Estimated by a model fitted to DFT

## orthorhombic LaRh (111) grown on tetragonal TaP (001)
ML-predicted r2SCAN+rVV10 results
work of separation: 3.28 J/m²

## Fm-3m Rh2P(100) on Pm-3m Sc3InN(100)
ML-predicted r2SCAN+rVV10 results
work of separation: 4.2 J/m²